Values estimated by a neural network for known or invented materials

According to ML-r²SCAN+rVV10, rhombohedral Tm3Sn6Bi6I3O22 (R-3m) has a bulk modulus of 60 GPa.
According to ML-r²SCAN+rVV10, PaO(AlO3) (P-1) has a bulk modulus of 190 GPa.
According to ML-r²SCAN+U, monoclinic WSeO4 (P21/c) has a bulk modulus of 42.6 GPa.
At the ML-r²SCAN level, triclinic MgZr6S8 (magnesium zirconium sulfide) (P-1) shows a bulk modulus of 98 GPa.
According to ML-GGA-PBEsol, orthorhombic Mg7CuCd8O16 (magnesium copper cadmium oxide) (Pmn21) has a bulk modulus of 132 GPa.
According to ML-r²SCAN+rVV10, monoclinic MgInSiAs3 (Cm) has a bulk modulus of 63 GPa.
At the ML-r²SCAN+rVV10 level, Tl2InGaSe4 (C2) shows a bulk modulus of 27.6 GPa.
According to ML-r²SCAN, tetragonal intermetallic InIrAl2 (P4/mmm) has a bulk modulus of 117 GPa.
At the ML-r²SCAN level, tetragonal Li3Ca6Mn4Ga3Si6Ni8 (P-4m2) shows a bulk modulus of 79 GPa.
At the ML-r²SCAN level, monoclinic Zn2TeF8 (C2/m) shows a bulk modulus of 77 GPa.
At the ML-r²SCAN level, tetragonal Hf4SiZn3 (P4/mmm) shows a bulk modulus of 128 GPa.
According to ML-r²SCAN, monoclinic Ca2NbRuO6 (calcium niobium ruthenium oxide) (P21/c) has a bulk modulus of 188 GPa.